Estimates, from a fitted model

For each compound: ML-estimated bulk modulus [gigapascals]; ML-estimated highest phonon frequency ω_max [THz]; ML-estimated enthalpy of formation from the elements [eV/atom]
Ba0.38La0.62FeO2.833: 144 21 -2.7
As2Se: 34.5 8.1 -0.09
Zr0.73Nb0.27N: 256 17 -1.8
Lu0.54Sc0.46FeO3: 180 20 -2.8
Ag1.8Cu1.2N0.98O0.05: 94 18 0.32
tetragonal As2INi2 [I4/mmm]: 42.7 9.0 -0.30
Rb3Lu3N4: 63 16 -1.0
GdCoO3: 177 20 -2.6
NaCo(SiO3)2: 120 32 -2.6
Re2CdO4: 171 20 -1.4
LaGa3B: 94 17 -0.51
Sr(VS3)2: 39.0 14 -1.1
hexagonal AlSi2 [P6/mmm]: 87 12 0.05
CrK2S4: 17.3 16 -1.0
ScNO3: 69 38 -1.8
Sm2CaAl2O7: 173 22 -3.6
Co2C2: 267 25 0.11
H3C9SO9: 15.3 90 -0.55
Os0.95Ru0.05: 403 6.9 -0.02
CaFe2As1.87P0.13: 65 9.1 -0.60
molybdenum monosulfide: 125 12 -0.69
SrAu2C4N4 [P6222]: 19.7 70 0.06
Ca8Sb7: 42.1 6.6 -1.0
Li3GdO3: 96 19 -2.7
Y0.2Sc0.8BO3: 163 40 -3.4
TbIrC: 186 25 -0.63
BaCr4Al8: 85 11 -0.21
MoNbAlC: 191 19 -0.44
Rb4SiO4: 37.2 26 -2.3
AuGePdCa: 90 6.5 -0.68
Rb3Ta5S14: 31.1 14 -1.2
Sc6Ni16Sn7: 135 8.2 -0.57